Machine-learning estimates for known or invented materials

compound  space group  system  theory  remark  result
Mg3(BO3)F3  P63/m  at 300 K  ML-DFT-r2SCAN  -  κ_lat without phonon-isotope scattering 13.0 W/m·K
Ti  P6_3/mmc, no. 194  dilute Al solute  ML-DFT-r2SCAN  -  ΔH_sol (elemental solute reference) -1.01 eV
Ba3F7  C2/m, no. 12  -  ML-DFT-r2SCAN  -  modulus of rigidity 23.0 GPa
Hf3SnO8  I-42m  -  ML-DFT-r2SCAN  without LO-TO splitting  highest-frequency Γ mode without LO–TO splitting 716 1/cm
a-SiO2/(La,Zr)O_x/a-HfO2 (La:Zr = 50:50 in the interlayer)  -  -  ML-DFT-r2SCAN  a learned potential made the glass; this method failed a lab check; the HfO2 is largely crystalline  ΔV_T -0.400 V
NiMnF6  R-3, no. 148  -  ML-PBEsol+U  -  static dielectric constant ε_0 5.83
amorphous P0.81Na0.19O1.595N0.35  -  -  ML-r2SCAN+rVV10  a learned potential made the glass  volumetric mass density 2.61 g/cm^3
GdZrGe7O17  Pm, no. 6  300 K  ML-DFT-r2SCAN  -  κ_lat without phonon-isotope scattering 4.1 W/m·K
Hf4Mn5AlPd9Pt  Pmm2, no. 25  -  ML-DFT-r2SCAN  -  bulk elastic modulus 156 GPa
amorphous (ZnO)0.633(B2O3)0.13(WO3)0.237  -  -  ML-r2SCAN+rVV10  a learned potential made the glass  ΔE_f -2.02 eV/atom
Ni7GeSb2P2  I4/mmm, no. 139  -  ML-DFT-r2SCAN  -  predicted band gap E_g 0.00 eV
Ba9Sc2Hg3O13  Pmn2_1, no. 31  neutral Ba vacancy, Ba-rich conditions  ML-DFT-r2SCAN  -  energy of formation 4.89 eV